Properties predicted by machine learning:

ML-DFT (r2SCAN) gives CaZrNi2In2 (P-3m1) an elastic constant (C44) of 24.3 GPa. ML-DFT (r2SCAN) gives IrNbPtTa (Pmmm, #47) an elastic constant (C44) of 163.7 GPa.